ML-r²SCAN, quasi-harmonic to first order predicts that hexagonal NiCo3 [P-6m2] has a direction-averaged linear expansion coefficient α_L(300 K) computed with the r2SCAN functional of 12.4 ppm/K. ML-r²SCAN, quasi-harmonic to first order gives monoclinic Hf7Mg10 [C2/m] a direction-averaged linear expansion coefficient α_L(300 K) computed with the r2SCAN functional of 12.7 ppm/K. ML-r²SCAN, quasi-harmonic to first order gives tetragonal Ta5WSb2 [P4/mmm] a direction-averaged linear expansion coefficient α_L(300 K) computed with the r2SCAN functional of 6.7 ppm/K. ML-DFT (r2SCAN) gives TiSb [P63/mmc] a direction-averaged coefficient of linear thermal expansion (CLTE) at 300 K of 9.0 ppm/K. ML-DFT (r2SCAN) predicts that Mn2IrO6 [P-62m] has a direction-averaged coefficient of linear thermal expansion (CLTE) at 300 K of 5.9 ppm/K. ML-DFT (r2SCAN) predicts that hexagonal LaZnTh [P6_3/mmc] has a direction-averaged coefficient of linear thermal expansion (CLTE) at 300 K of 12.1 ppm/K. ML-r²SCAN, quasi-harmonic to first order gives hexagonal Ti3Re2Ta3N2 [P6_3/mmc] a direction-averaged linear expansion coefficient α_L(300 K) computed with the r2SCAN functional of 5.5 ppm/K. ML-DFT (r2SCAN) gives CsTa6Nb3V6S20 [Cmmm] a direction-averaged coefficient of linear thermal expansion (CLTE) at 300 K of 9.4 ppm/K. ML-r²SCAN+rVV10, quasi-harmonic to first order predicts that cubic Na2CuAs [F-43m] has a direction-averaged linear expansion coefficient α_L(300 K) computed with the r2SCAN functional of 30.9 ppm/K. ML-r²SCAN, quasi-harmonic to first order gives Mn2CoBe [P4/nmm] a direction-averaged linear expansion coefficient α_L(300 K) computed with the r2SCAN functional of 11.9 ppm/K. ML-r²SCAN, quasi-harmonic to first order predicts that cubic SrOs2 [Fd-3m] has a direction-averaged linear expansion coefficient α_L(300 K) computed with the r2SCAN functional of 10.4 ppm/K. ML-r²SCAN, quasi-harmonic to first order predicts that orthorhombic Sr6Te2Se9O3 [Fdd2] has a direction-averaged linear expansion coefficient α_L(300 K) computed with the r2SCAN functional of 18.9 ppm/K. ML-DFT (r2SCAN) gives orthorhombic Zr3Sc5B2Ir9 [Imma] a direction-averaged coefficient of linear thermal expansion (CLTE) at 300 K of 7.5 ppm/K. ML-r²SCAN+rVV10 gives hexagonal Cd3Sb2S [P-6m2] a direction-averaged coefficient of linear thermal expansion (CLTE) at 300 K of 9.8 ppm/K. ML-DFT (r2SCAN) predicts that Zr5Pd4P4 [I4/m] has a direction-averaged coefficient of linear thermal expansion (CLTE) at 300 K of 9.8 ppm/K. ML-DFT (r2SCAN) predicts that orthorhombic YNiGe [Pnma] has a direction-averaged coefficient of linear thermal expansion (CLTE) at 300 K of 12.2 ppm/K.